Estimates, from a fitted model

For each compound: ML-estimated electron work function [eV]; ML-estimated shear modulus [GPa]; ML-estimated formation energy [eV per atom]
Zn3(AsO4)2·8H2O: 5.3, 16, -1.3
ZnCl: 5.2, 9, -1.2
NbRhP: 4.4, 90, -0.9
KCo2O4 (No. 227): 3.6, 32, -1.4
Co0.9Ir0.1: 4.7, 90, 0.00
As2H9AuC3I6: 4.9, 4.9, -0.09
La6Sm2Co3O15: 3.5, 63, -3.2
BeCsSe3Y: 3.3, 17, -1.6